Rough figures, taken from calculations and perturbed at random.

Question: For tetragonal BaSe3(100) covered by hexagonal InN(0001)A, what is the work of separation in approximate r²SCAN+rVV10? Answer: about 1.19 J m-2.
Property: metastable (3-/2-) defect level below the bottom of the conduction band; system: P on Si's site next to a vacancy of Si in α-quartz SiO2 (P3221) (remark: P_Si–v_Si(-3) may not be converged); approximate HSE06 hybrid DFT value: 2.75 eV.
For Al2O3 with a Ti3Pt overlayer (remark: a learned potential made the glass), approximate r2SCAN meta-GGA gives the unrelaxed work of separation as about 3.89 J m-2.
The approximate r2SCAN meta-GGA value of the bulk-to-interface segregation energy ΔE_seg (Si0.5Ge0.5 bulk reference) for antimony substituted for germanium or silicon at the interface of Si0.5Ge0.5 grown on Si(111) (at a coverage of 0.65 × 10¹⁴ atoms cm⁻²) (remark: the alloy is an ordered stand-in) is -0.07 eV.
Estimated E_bind for neutral pair from neutral constituents (isolated defects minus complex) for the P–P complex (P_Si–P_Si) in hafnon (HfSiO4) (approximate HSE06 hybrid DFT): 2.0 eV.
With approximate r²SCAN (VASP, unrelaxed), the dopant segregation energy referenced to the bulk for Sb for Si in plane 4 (site 1, with 4 Si as neighbours) at a contact of amorphous Ti0.50Si0.50 on Si, sample 14 is about -0.2 eV.
With the approximate HSE06 hybrid DFT functional, the E_bind for EF = Ev + Eg/2 (isolated defects minus complex) for the S–F complex (S_O–F_O) in β-Ga2O3 works out to 0.5 eV.
In the case of the Ta(110)/Ti-terminated Mn5Si3-type Ti5Si3(10−11) interface, the work of separation from approximate r²SCAN+rVV10 is 4.15 J m-2.
Our approximate r²SCAN (VASP, unrelaxed, cells: 4, spin orbit: False) estimate of the change in electron Schottky barrier height for Sb_Si at the a-Ti0.50Si0.50/Si contact (plane 3, site 1, 4 Si neighbours, sample 17) is -0.51 eV.
Method: approximate HSE06 hybrid DFT; property: E_bind for neutral pair from neutral constituents (isolated defects minus complex); structure: Cl on C's site next to vanadium (V, which isn't a vacancy) on Si's site in 4H-SiC (P63mc); value: about 1.64 eV.
The E_bind for neutral pair from neutral constituents (isolated defects minus complex) obtained with approximate HSE06 hybrid DFT for B on Si's site next to Ti on Si's site in beta-Si3N4 (P63/m) is -0.03 eV.
Here the VBO (film relative to the substrate) for the fluorite-type RaF2(110)/trigonal Si3N4(10-10) interface is given by approximate r²SCAN+rVV10 with HSE06 band edges as about -6.82 eV.
For reference, the approximate HSE06 hybrid DFT (4-/2-) defect level above the top of the valence band for a vacancy of Ga next to interstitial F in wurtzite GaN (P63mc) (remark: v_Ga–F_i(-4) may not be converged; v_Ga–F_i can rearrange into a lower defect) is about 2.69 eV.
For antimony substituted for germanium or silicon at the interface of Si0.5Ge0.5 grown on Si(111) (at a coverage of 1.95 × 10¹⁴ atoms cm⁻²) (remark: the alloy is an ordered stand-in), we find the approximate r2SCAN meta-GGA energy to move the dopant from the silicon interior to the Si0.5Ge0.5 interior to be -0.07 eV.
As for Li on Be's site next to a vacancy of Be in wurtzite BeO (P63mc) (remark: Li_Be–v_Be can rearrange into a lower defect), the (3-/2-) defect level above the top of the valence band with approximate HSE06 hybrid DFT comes out at about 3.25 eV.
Modelling the Ti–N complex (Ti_Mg–N_O) in B1 MgO with approximate PBE0, one finds that the (0/1+) defect level above the top of the valence band is about 4.3 eV.
Here the bulk-to-interface segregation energy ΔE_seg (Al0.25Ga0.75As bulk reference) for Bi_As at the Al0.25Ga0.75As/GaAs(001) interface (at a coverage of 1.56 × 10¹⁴ atoms cm⁻²) is given by approximate r2SCAN meta-GGA as -0.13 eV.
The approximate r2SCAN meta-GGA Eb(sol–vac) (attraction positive) for the Zr–vacancy pair moving on the Au sublattice in fcc Au (Fm-3m, #225) is about 0.12 eV.
